| formula | symmetry | theory | remark | result |
|---|---|---|---|---|
| YAm₄N₅ | #194 | ML-DFT-PBEsol | - | resistivity at 300 K 87 μΩ cm |
| Ga₂Se₃(010)/BaSnO₃(100) stack | - | ML-r2SCAN+rVV10 | this method failed a lab check | work of separation 0.98 J/m² |